Estimates for ideal, clean interfaces

Formula  Functional  Remark  Result
Ta<sub>2</sub>N(10-10) on Mo<sub>5</sub>Si<sub>3</sub>(101)  surrogate r2SCAN+rVV10  -  interface separation energy 4.9 J m⁻²
La(001)/Y<sub>2</sub>Si<sub>2</sub>O<sub>7</sub>(111) (thortveitite structure) stack  surrogate r2SCAN+rVV10  this method failed a lab check: a work of adhesion's change between two substrates  work of interfacial separation per unit area 1.3 J m⁻²
Pm-3m YbIn(110) on Fm-3m VH2(110)  surrogate r2SCAN+rVV10  -  interface separation energy 2.1 J m⁻²
Ta<sub>3</sub>AlC<sub>2</sub>(0001) on Pd<sub>3</sub>Sn(100)  surrogate r2SCAN+rVV10  -  interface separation energy 4.9 J m⁻²
Cr<sub>2</sub>AlC(10-10) on PdCoO<sub>2</sub>(01-12)  surrogate r2SCAN+rVV10  -  interface separation energy 2.6 J m⁻²
K(111) on Ta<sub>2</sub>GaC(0001)  surrogate r2SCAN+rVV10  -  interface separation energy 1.1 J m⁻²
Y(0001) on N-ended Ti3AlN(001) (antiperovskite structure)  surrogate r2SCAN+rVV10  this method has passed no lab check, and failed one on pairs that react  work of interfacial separation per unit area 2.5 J m⁻²
ZnGa<sub>2</sub>O<sub>4</sub>(110) on BeS(110)  surrogate r2SCAN+rVV10  -  interface separation energy 1.4 J m⁻²